Estimates, from a fitted model

For each compound: ML-estimated Young's modulus [GPa]; ML-estimated bulk modulus [GPa]; ML-estimated total thermal conductivity [W m⁻¹ K⁻¹]; ML-estimated Debye temperature [K]; ML-estimated linear thermal expansion coefficient [10⁻⁶/K]
Nb0.93Mn2.07: 234 170 7.2 420 12.7
SrHf(VO4)2: 95 69 3.10 370 5.0
GaH2C2N10: 24.0 16 2.96 300 21.9
CeAl8Cr4: 170 110 5.7 470 12.8
P6Mo2O15: 53 29 4.52 350 16.0
Nb2AlH: 220 150 32.4 450 9.0
Ca6Co23: 116 110 18.3 320 13.0
ScGa2H13N3: 28.5 17 2.06 330 23.5